Estimates for ideal, clean interfaces

{"formula": "film of tetragonal Sn(110) on hexagonal SrPd5(11-21)", "xc": "ML-estimated r2SCAN+rVV10", "W_sep [J/m^2]": 2.8}
{"formula": "film of tetragonal AlInP2(100) [zincblende (110)] on tetragonal Ga2AsP(112) [zincblende (110)]", "xc": "ML-estimated r2SCAN+rVV10", "W_sep [J/m^2]": 2.1}
{"formula": "film of body-centered cubic Li(110) on tetragonal Zr2Si(001)", "xc": "ML-estimated r2SCAN+rVV10", "W_sep [J/m^2]": 1.9}
{"formula": "Mg(0001) on Y2Si2O7(110) (thortveitite structure)", "xc": "ML-estimated r2SCAN+rVV10", "remark": "this method failed a lab check: a work of adhesion's change between two substrates", "W_sep [J/m^2]": 0.8}
{"formula": "film of orthorhombic NiSi(111) on cubic CuI(110)", "xc": "ML-estimated r2SCAN+rVV10", "remark": "this method failed a lab check: work of separation", "W_sep [J/m^2]": 1.3}
{"formula": "Pm-3m NdCd(110) on P42/mnm RuO2(101)", "xc": "ML-estimated r2SCAN+rVV10", "W_sep [J/m^2]": 3.7}
{"formula": "film of cubic LaPd3(110) on tetragonal BaTiO3(100)", "xc": "ML-estimated r2SCAN+rVV10", "remark": "this method failed a lab check: work of separation", "W_sep [J/m^2]": 2}
{"formula": "Pm-3m VIr3(110) on Pm-3m ScPt(110)", "xc": "ML-estimated r2SCAN+rVV10", "W_sep [J/m^2]": 4.3}
{"formula": "film of hexagonal CdSe(10-10) on orthorhombic GeS(100)", "xc": "ML-estimated r2SCAN+rVV10", "W_sep [J/m^2]": 0.4}
{"formula": "film of tetragonal SrTiN2(001) on monoclinic ZrS3(001)", "xc": "ML-estimated r2SCAN+rVV10", "W_sep [J/m^2]": 0.6}
{"formula": "film of cubic FeNi3(111) on orthorhombic OsP2(010)", "xc": "ML-estimated r2SCAN+rVV10", "remark": "this method failed a lab check: work of separation", "W_sep [J/m^2]": 3.8}
{"formula": "film of monoclinic Ir4Si5(001) on cubic Fe3O4(100)", "xc": "ML-estimated r2SCAN+rVV10", "W_sep [J/m^2]": 2.2}
{"formula": "film of cubic YH2(111) on rhombohedral NaInS2(10-11)", "xc": "ML-estimated r2SCAN+rVV10", "remark": "this method failed a lab check: work of separation", "W_sep [J/m^2]": 1}
{"formula": "film of orthorhombic ZrSi(010) on A15 Nb3Au(100)", "xc": "ML-estimated r2SCAN+rVV10", "W_sep [J/m^2]": 4.1}
{"formula": "film of tetragonal Mo2B(001) on tetragonal MgAs4(100)", "xc": "ML-estimated r2SCAN+rVV10", "remark": "this method failed a lab check: work of separation", "W_sep [J/m^2]": 2.9}
{"formula": "film of cubic RuAl(110) on orthorhombic Mo2C(101)", "xc": "ML-estimated r2SCAN+rVV10", "W_sep [J/m^2]": 4.3}